Estimates for ideal, clean interfaces

* rhombohedral LaAlO<sub>3</sub>(11-20) with a cubic RuAl(100) overlayer: estimated r²SCAN+rVV10 (remark: this method failed a lab check: work of separation) work of separation per unit area 2.02 J m⁻²
* tetragonal TaO<sub>2</sub>(110) with a hexagonal Ti<sub>2</sub>GaN(0001) overlayer: estimated r²SCAN+rVV10 work of separation per unit area 3.66 J m⁻²
* tetragonal PdS(101) with a cubic Sr<sub>3</sub>SnO(110) overlayer: estimated r²SCAN+rVV10 (remark: this method failed a lab check: work of separation) work of separation per unit area 2.08 J m⁻²
* I4/mmm Sr4As2O(101) on R-3 MgTiO3(0001): estimated r²SCAN+rVV10 work of separation per unit area 1.52 J m⁻²
* Pt(111) on top of LiGaO<sub>2</sub>(100): estimated r²SCAN+rVV10 (remark: this method failed a lab check: a work of adhesion's change between two substrates) interface separation energy 2 J m⁻²
* orthorhombic P(010) with a tetragonal Ca<sub>4</sub>Sb<sub>2</sub>O(001) overlayer: estimated r²SCAN+rVV10 work of separation per unit area 0.5 J m⁻²
* rhombohedral Bi<sub>2</sub>Te<sub>3</sub>(0001) with a hexagonal PrBr<sub>3</sub>(10-10) overlayer: estimated r²SCAN+rVV10 work of separation per unit area 0.2 J m⁻²
* Sr(111) on top of LiNbO<sub>3</sub>(11−20): estimated r²SCAN+rVV10 (remark: this method failed a lab check: a work of adhesion's change between two substrates) interface separation energy 1.51 J m⁻²
* cubic NaI(100) with a rhombohedral MgPSe<sub>3</sub>(0001) overlayer: estimated r²SCAN+rVV10 work of separation per unit area 0.21 J m⁻²
* orthorhombic CsO(011) with a tetragonal TaMoN(001) overlayer: estimated r²SCAN+rVV10 (remark: this method failed a lab check: work of separation) work of separation per unit area 0.41 J m⁻²
* tetragonal NbRu(111) with a hexagonal NbAu<sub>2</sub>(11-20) overlayer: estimated r²SCAN+rVV10 work of separation per unit area 4.29 J m⁻²
* monoclinic TaSb<sub>2</sub>(20-1) with an orthorhombic BaAg<sub>2</sub>(011) overlayer: estimated r²SCAN+rVV10 work of separation per unit area 1.3 J m⁻²
* hexagonal Ti<sub>5</sub>Si<sub>3</sub>(10-11) with a cubic Nb<sub>3</sub>Sn(110) overlayer: estimated r²SCAN+rVV10 work of separation per unit area 4.54 J m⁻²
* P63/mmc Tc(10-10) on Fm-3m TaC(100): estimated r²SCAN+rVV10 work of separation per unit area 3.35 J m⁻²
* P63/mmc Zr2InN(0001) on Pm-3m TiIr3(100): estimated r²SCAN+rVV10 work of separation per unit area 6.31 J m⁻²
* Fm-3m Pt(100) on Fm-3m Co2MnGe(100): estimated r²SCAN+rVV10 work of separation per unit area 5.44 J m⁻²